Estimates for ideal, clean interfaces

- Fm-3m Co2FeAl(111) on P63/mmc PdTe(10-11): ML-estimated r2SCAN+rVV10 interfacial work of separation 2.83 J/m2
- orthorhombic AlInN$_2$(110) [wurtzite (10-10)] with a B35 CoSn(20$\bar{2}$1) overlayer: ML-estimated r2SCAN+rVV10 (remark: this method failed a lab check: work of separation) interfacial work of separation 1.74 J/m2
- cubic KZnF$_3$(100) with an orthorhombic Sb$_2$Se$_3$(100) overlayer: ML-estimated r2SCAN+rVV10 interfacial work of separation 0.38 J/m2
- rhombohedral CaCN$_2$(01$\bar{1}$2) with a cubic Laves phase YNi$_2$(100) overlayer: ML-estimated r2SCAN+rVV10 (remark: this method failed a lab check: work of separation) interfacial work of separation 0.99 J/m2
- tetragonal PdHg(110) with a cubic TaC(100) overlayer: ML-estimated r2SCAN+rVV10 interfacial work of separation 1.69 J/m2
- SiO$_2$(111) (α-cristobalite structure) with an Al(111) overlayer: ML-estimated r2SCAN+rVV10 (remark: this method failed a lab check: a work of adhesion's change between two substrates) interfacial work of separation 0.82 J/m2
- tetragonal PdHg(111) with a bcc Cr(110) overlayer: ML-estimated r2SCAN+rVV10 interfacial work of separation 3.31 J/m2
- Fd-3m Si(110) on Fd-3m C(111): ML-estimated r2SCAN+rVV10 interfacial work of separation 4.79 J/m2